| formula | space group | functional | result |
|---|---|---|---|
| In3 S4 Se1 | Cm | ML-r²SCAN | plasma frequency ωp 1.80 eV |
| As1 Ca5 Si2 | I4/mcm | ML-r²SCAN | plasma frequency ωp 0.47 eV |
| Ca1 Cu3 Ni3 Pd1 | Pm-3 | ML-r²SCAN | plasma frequency ωp 3.41 eV |
| Au1 Cu3 Y4 | P4/mmm | ML-r²SCAN | plasma frequency ωp 4.81 eV |
| C1 Fe2 Pt4 Zn2 | I4/mmm | ML-r²SCAN | plasma frequency ωp 2.99 eV |
| Ge3 N6 Y5 | P-1 | ML-r²SCAN | ħω_p (r²SCAN) 2.16 eV |
| Ra2NiP3Rh | R3m | ML-r²SCAN | plasma frequency ωp 3.27 eV |
| Al9 As2 Nd3 Pt3 Ru4 | I4mm | ML-r²SCAN | plasma frequency ωp 3.23 eV |